ML-r²SCAN with HSE06 band edges predicts that Y incorporated on the Tl sublattice (YTl) in ZrAuTl in F-43m (remark: further charges may be stable) has a (0/-) thermodynamic transition level above the valence band edge of 0.6 eV.
ML-HSE06 predicts that Li incorporated on the Mg sublattice (LiMg) in La2MgBeTe5 in Cmc21 (remark: further charges may be stable) has a (0/-) thermodynamic transition level above the valence band edge of 0.0 eV.
ML-r²SCAN with HSE06 band edges gives N incorporated on the O sublattice (NO) in scheelite calcium wolframate (remark: further charges may be stable) a (0/-) thermodynamic transition level above the valence band edge of 2.3 eV.
ML-r²SCAN+rVV10 with HSE06 band edges predicts that Mg incorporated on the Ga sublattice (MgGa) in ordered AgGa0.5Al0.5Te2 in I-4 (remark: further charges may be stable) has a (0/-) thermodynamic transition level above the valence band edge of 0.0 eV.
ML-HSE06 gives S incorporated on the Te sublattice (STe) in molybdenum(IV) telluride in P-6m2 (remark: further charges may be stable) a (0/-) thermodynamic transition level above the valence band edge of 1.4 eV.
ML-HSE06 predicts that a Na monovacancy (VNa) in NaCaSiO3(OH) in P21 (remark: further charges may be stable) has a (0/-) thermodynamic transition level above the valence band edge of 1.0 eV.
ML-r²SCAN+rVV10 with HSE06 band edges predicts that N incorporated on the Se sublattice (NSe) in K2GeSe3 in P-1 (remark: further charges may be stable) has a (0/-) thermodynamic transition level above the valence band edge of 1.2 eV.
ML-HSE06 predicts that a Cu monovacancy (VCu) in ScCuOS in P4/nmm (remark: further charges may be stable) has a (0/-) thermodynamic transition level above the valence band edge of 0.0 eV.
ML-r²SCAN with HSE06 band edges gives Rh incorporated on the Sc sublattice (RhSc) in scandium(III) nitride in Fm-3m (remark: further charges may be stable) a (0/-) thermodynamic transition level above the valence band edge of 0.7 eV.
ML-r²SCAN+rVV10 with HSE06 band edges predicts that interstitial Cu in CuTeSeBr in P21/c (remark: further charges may be stable) has a (0/-) thermodynamic transition level above the valence band edge of 1.4 eV.
ML-r²SCAN with HSE06 band edges gives Mg incorporated on the La sublattice (MgLa) in lanthanum rhodium oxide in Pnma (remark: further charges may be stable) a (0/-) thermodynamic transition level above the valence band edge of 0.2 eV.
ML-HSE06 predicts that Al incorporated on the Sn sublattice (AlSn) in Ag2CdSnSeS3 in Cm (remark: further charges may be stable) has a (0/-) thermodynamic transition level above the valence band edge of 0.1 eV.
ML-HSE06 gives Eu on Sb's site in SbAsO3 in P21/c (remark: further charges may be stable) a (0/-) thermodynamic transition level above the valence band edge of 2.4 eV.
ML-r²SCAN with HSE06 band edges predicts that interstitial S (S_i) in MnP2S3O3 in P1 (remark: further charges may be stable) has a (0/-) thermodynamic transition level above the valence band edge of 2.4 eV.
ML-r²SCAN with HSE06 band edges predicts that Na incorporated on the Be sublattice (NaBe) in BeSiAsP in I212121 (remark: further charges may be stable) has a (0/-) thermodynamic transition level above the valence band edge of 0.2 eV.
ML-HSE06 predicts that Bi incorporated on the O sublattice (BiO) in Zn4O(AsO4)2 in P21/c (remark: further charges may be stable) has a (0/-) thermodynamic transition level above the valence band edge of 2.9 eV.
ML-HSE06 predicts that S on O's site in SiO2 in P3221 (remark: further charges may be stable) has a (0/-) thermodynamic transition level above the valence band edge of 7.4 eV.
ML-HSE06 predicts that Zr incorporated on the Er sublattice (ZrEr) in tetragonal erbium(III) phosphate (remark: further charges may be stable; 4f levels left out) has a (0/-) thermodynamic transition level above the valence band edge of 7.7 eV.
ML-DD-RSH-CAM gives Ni incorporated on the Pt sublattice (NiPt) in CuAl3Pt2Se2 in P-1 (remark: further charges may be stable) a (0/-) thermodynamic transition level above the valence band edge of 0.5 eV.
ML-HSE06 gives N incorporated on the O sublattice (NO) in Zn7Zr(BO3)6 in R-3 (remark: further charges may be stable) a (0/-) thermodynamic transition level above the valence band edge of 2.1 eV.
ML-HSE06 gives interstitial P in Cs2NaBP2 in C2/m (remark: further charges may be stable) a (0/-) thermodynamic transition level above the valence band edge of 1.2 eV.
ML-r²SCAN+rVV10 with HSE06 band edges predicts that Eu on Sb's site in Ba12Tl2Sb7AsO9 in C2 (remark: further charges may be stable) has a (0/-) thermodynamic transition level above the valence band edge of 0.5 eV.
ML-r²SCAN with HSE06 band edges gives C incorporated on the Se sublattice (CSe) in AgCuCdSiSe4 in I-4 (remark: further charges may be stable) a (0/-) thermodynamic transition level above the valence band edge of 0.6 eV.
ML-r²SCAN with HSE06 band edges gives Ag incorporated on the Si sublattice (AgSi) in BaCa2MgSi2O8 in P-3 (remark: further charges may be stable) a (0/-) thermodynamic transition level above the valence band edge of 2.3 eV.
ML-HSE06 gives N incorporated on the O sublattice (NO) in Hf3SnO8 in P2 (remark: further charges may be stable) a (0/-) thermodynamic transition level above the valence band edge of 2.5 eV.
ML-HSE06 predicts that Al incorporated on the Hf sublattice (AlHf) in MgHf2O5 in Cmcm (remark: further charges may be stable) has a (0/-) thermodynamic transition level above the valence band edge of 1.2 eV.
ML-r²SCAN with HSE06 band edges predicts that Mg incorporated on the Ac sublattice (MgAc) in Ac2ZnPtO6 in P21/c (remark: further charges may be stable) has a (0/-) thermodynamic transition level above the valence band edge of 0.4 eV.
ML-r²SCAN with HSE06 band edges predicts that As on Te's site in Y6TeO12 in R-3 (remark: further charges may be stable) has a (0/-) thermodynamic transition level above the valence band edge of 1.2 eV.
ML-r²SCAN with HSE06 band edges predicts that an Ag monovacancy (VAg) in AgZn3InSe5 in P1 (remark: further charges may be stable) has a (0/-) thermodynamic transition level above the valence band edge of 0.1 eV.
ML-HSE06 predicts that interstitial N (N_i) in Li8N2Te in I41md (remark: further charges may be stable) has a (0/-) thermodynamic transition level above the valence band edge of 2.1 eV.
ML-HSE06 gives N on O's site in NiCO3 in Pmmn (remark: further charges may be stable) a (0/-) thermodynamic transition level above the valence band edge of 2.4 eV.